To the reader: each result here is what a machine-learned model estimates the named functional would give, not a calculation or measurement. Some random noise has been added.

Property: impurity-modified work of separation; system: the Nb(110)/LiF(110) (rock salt structure) interface with O at an areal density of 7.5 nm^-2 (remark: this method failed a lab check: a work of adhesion's change between two substrates); ML-predicted r2SCAN+rVV10 value: 0.6 J/m².
What does ML-predicted HSE06 give for the binding energy of bulk 2H-WS2 containing the Na_W substitutional defect and a single H atom replacing S as nearest neighbours (remark: all defects neutral)? 1.5 eV.
We report the ML-predicted r2SCAN segregation energy (minimum dopant energy over interface sites minus its energy within the semiconductor) for one W atom in an interstitial position at an interface site in the Ni3Sb (relaxed from COD 1537947)/Si(111) stack (remark: an idealized interface) as -1.88 eV.
In ML-predicted HSE06, the pairing energy (isolated neutral defects minus neutral pair, positive if bound) associated with the first-neighbour pair formed by a single Nb adatom and C occupying one S site in monolayer WS2 is 2.84 eV.
Within ML-predicted r2SCAN+rVV10, the work of separation for RuAl(110)/MgAl2O4(001) (spinel structure) with F impurities at 8.4e14 cm⁻² between film and substrate (remark: this method failed a lab check: a work of adhesion's change between two substrates) comes to 0.7 J/m2.
The ML-predicted HSE06 value of the defect-defect binding energy for the nearest-neighbour pair of one Te atom in place of a host Si atom and the Zn_i defect in Si (Fd-3m) (remark: all defects neutral) is 0.44 eV.
ML-predicted r2SCAN+rVV10 puts the relaxed film-substrate work of separation for a film of Pd(001) on PbF2(111) (fluorite structure) with Cl at 13.3 atoms per nm² at the interface (remark: this method failed a lab check: a work of adhesion's change between two substrates) at 0.5 J/m².
Entry for a defect pair in SiGe with the Ge monovacancy next to Au on the Si sublattice: ML-predicted HSE06 binding energy (separated minus paired, all defects neutral) = 1.7 eV.
In the ML-predicted r2SCAN description of TaN on Si(111) with the C_Si substitutional defect at the interface (remark: an idealized interface), the bulk-to-interface transfer energy (dopant energy at the best interface site minus that in the semiconductor) is -0.8 eV.
If you need the defect-pair binding energy (all species neutral, positive for attraction) for a vacant Zn site as a nearest neighbour of the Hf_Zn substitutional defect in zinc-blende ZnTe, ML-predicted HSE06 gives 2.4 eV.
The table lists the ML-predicted r2SCAN segregation energy (energy change on moving the dopant from inside the semiconductor to its most stable interface site) for Mg substituting for Si at the interface of Si(110) with an overlayer of LaGe (remark: an idealized interface) as -3.2 eV.
Next is SiGe, ordered as zinc blende (the real alloy is random) with Zn at a site normally held by Si sitting right next to a single H interstitial, where ML-predicted HSE06 puts the binding energy (cost of moving the two defects far apart, all species neutral) at 1.8 eV.
